Output of a DFT surrogate (not calculations)

Crystal	Space group	Case	Functional	Remark	Result
Si25C23	P3m1	(11-20) surface, from the bulk band edges	ML-DFT-HSE06	-	ionization potential (IP) 5.65 eV
SrZr0.5Hf0.5O3/SrZrO3 heterojunction on a (001) NaTaO3 substrate	-	-	an ML model of a dielectric-dependent hybrid+SOC	this method failed a lab check	conduction-band offset (SrZrO3 minus SrZr0.5Hf0.5O3) -0.24 eV
a-SiO2/a-HfO2 heterostructure with a ternary oxide interlayer of 75 cation% Mo and 25 cation% Rb	-	-	ML-DFT-r2SCAN	a learned potential made the glass; this method failed a lab check; the HfO2 is largely crystalline	ΔV_th -0.929 V
ZrBi on Si(110)	-	-	ML-r2SCAN with HSE06 band edges	this method failed a lab check	Schottky barrier height for electrons 0.33 eV
Mg7Hg4Zn4GeS16	I-4	Mg vacancy	ML-r2SCAN+rVV10 with HSE06 band edges	further charges may be stable	E(-1/0) - E_VBM 0.45 eV
C14H14ZnN10	P21/c	-	ML-r2SCAN+rVV10	-	electron effective mass 7.6 mₑ
SnF4(001) [I4/mmm]/K2HgO2(001) [I4/mmm] interface	-	-	ML-r2SCAN+rVV10 with HSE06 band edges	-	valence-band offset (SnF4 minus K2HgO2) -4.63 eV
TiPd5In4	No. 123	-	ML-DFT-r2SCAN	-	bulk modulus K 137 GPa